Machine-learning estimates, not calculations

Formula; Functional; Remark; Work of separation [J/m²]
orthorhombic TlI(010) covered by rhombohedral Ga₂O₃(101̄1); estimated r²SCAN+rVV10; -; 0.5
Fd-3m NdMg2(111) on Pm-3m NbO(110); estimated r²SCAN+rVV10; -; 2.18
hexagonal Ti(101̄0) covered by tetragonal Ni₃P(110); estimated r²SCAN+rVV10; -; 4.32
tetragonal BaTiO₃(100) covered by tetragonal PbClF(001); estimated r²SCAN+rVV10; -; 0.77
Fm-3m Pt(111) on R-3m KYS2(10-14); estimated r²SCAN+rVV10; this method failed a lab check: work of separation; 1.33
Fm-3m Al(110) on R-3m RbTmS2(10-14); estimated r²SCAN+rVV10; this method failed a lab check: work of separation; 0.79
Cmcm NiB(010) on Pm-3m BaSnO3(100); estimated r²SCAN+rVV10; this method failed a lab check: work of separation; 1.95
C15 ScNi₂(100) covered by cubic YZn(110); estimated r²SCAN+rVV10; -; 3.04